- hexagonal WC (10-10)/cubic NiMnSb (100): ML-r2SCAN+rVV10 (remark: this method failed a lab check) interface separation energy 3.92 J/m^2